{"formula": "RbAuO₂", "sg": "Pmmm", "xc": "ML-hybrid DFT (HSE06)", "high-frequency relative permittivity": 3.75}
{"formula": "Sr₃HgF₈", "sg": "Ama2", "xc": "ML-PBE0", "high-frequency relative permittivity": 2.29}